Estimated by a model fitted to DFT

Pm3̄m FeCo(110) covered by Im3̄m Nb(111); ML-r²SCAN+rVV10; work of separation: 4.26 J/m²